1. BaIrSn2 in Immm: ML-DFT-r2SCAN reflectance (550 nm) 42.7 %
2. Si3Ge2C4N12 in Imma: ML-r²SCAN shifted to the HSE06 gap onset of direct absorption at 1 per μm 4.31 eV
3. PtAu3Zn8 in Fmmm: ML-DFT-r2SCAN plasmonic quality −ε1/ε2 at 633 nm 1.72
4. BaCdAsF in P4/nmm: ML-DFT-r2SCAN predicted gap slope with log volume -0.09 eV
5. TaCoAu4 in P4/mmm: ML-DFT-r2SCAN longitudinal sound speed 3.57 km/s
6. Sr3Co2WS9 in C2/m: ML-r²SCAN+U shifted to the HSE06 gap onset of direct absorption at 1 per μm 1.23 eV
7. Ag4Zn3Al2 in P-1: ML-DFT-r2SCAN resistivity times mean free path along best axis 11.4 ×10⁻¹⁶ Ω m²
8. Sr2Eu4Cu3SiO13 in Pc: ML-DFT-r2SCAN absorption of a small sphere in water (400 to 700 nm) 4.03 μm²/μm³
9. URu3C2 in P6/mmm: ML-DFT-r2SCAN spin polarisation of current -15 %
10. Cu16In7VO32 in C2: ML-DFT-HSE06 electronic polarisability 53.1 Å³ per formula unit
11. Y23AlSi4Os3Pt9 in P-4m2: ML-DFT-r2SCAN size of the spin polarisation at Fermi level 5.7 %
12. K11H8Cl4Sr3ORe in P-1: ML-r²SCAN+rVV10 shifted to the HSE06 gap refractive index at 589 nm 1.91
13. YCo3TeO8 in P312: ML-r²SCAN+U elastic constant (C12) 128 GPa
14. Ti2Rh3In2 in R-3m: ML-DFT-r2SCAN density 8.79 g/cm³
15. Rh2MnGa in Fm-3m: ML-DFT-r2SCAN Poisson ratio 0.312
16. Th2Mg3Bi3 in P6_3/mcm: ML-r²SCAN+rVV10 reflectance (dip in reflectance) 43.9 %
17. HgCd3O4 in Pmn21: ML-DFT-r2SCAN universal anisotropy index 0.82
18. K6PuO6 in R-3, calculated at 300 K: ML-r²SCAN+U lattice thermal conductivity in 100 nm grains 1.32 W/(m K)
19. B12H18Ga4I4N4 in P-1: ML-r²SCAN+rVV10 distance to the next valence band 0.192 eV
20. Ac2YN3 in Immm: ML-DFT-r2SCAN width of hyperbolic range 0.000 eV
21. BaAg2GaGe in P4/nmm: ML-DFT-r2SCAN formation energy with spin-orbit coupling -0.33 eV/atom
22. CsTlAg2Mn6Te8 in Pmc2_1: ML-r²SCAN+rVV10 and r²SCAN largest shear d 9.5 pC/N
23. NaRhSn in P4/nmm: ML-DFT-r2SCAN states at Fermi level 0.260 per eV per atom